Estimates, from a fitted model

Columns: ML-estimated band gap [eV]; ML-estimated volume per atom [Å³/atom]
AgSbCdS3 [P21/c], 1.87 23
Cs2NaBi0.8Sb0.2Cl6, 3.13 32
SrSn(VO4)2, 2.78 14.7
Sr2ZnO2Br2, 3.55 20
Be2Si0.8Ge0.2O4, 7.79 8.9
Pb0.96Ba0.04S [Fm-3m], 0.49 27
Ga0.97B0.03P, 2.19 20.0
Sn2SbS2Br3, 1.92 29
GaS0.97Se0.03, 2.57 22
BaSc2(P2O7)2 [C2/c], 6.14 13.6
Bi1.94Y0.06O3, 3.02 16.5
DyFeSe3, 0.58 22
KAlTe2O6, 4.29 15.3
Os0.92Pt0.08S2, 1.64 15.5
CaIn3AlO7, 3.82 12.3
Ga0.1In1.9Se3, 1.80 28
Sn0.97Ge0.03Se [Pnma], 0.88 27
InSb2ISe4, 1.32 29
HoSbO4 [I41/amd], 4.32 13.2
Ga2SiPbO6, 3.98 12.5
Pr3Y3Rb3TaS13, 2.26 27
NdN5Si3, 4.24 11.7
Tl0.05TeSn0.95, 0.24 32
LiFeSe2, 0.64 22